Surrogate-model predictions

P63/mmc Zr2N2S(0001) on P63/mmc MnTe(0001); ML-predicted r2SCAN+rVV10; ideal work of separation 0.4 J/m²
Ti(0001) coating on spinel-type MgAl2O4(001); ML-predicted r2SCAN+rVV10 (remark: this method failed a lab check: a work of adhesion's change between two substrates); ideal work of separation 1.6 J/m²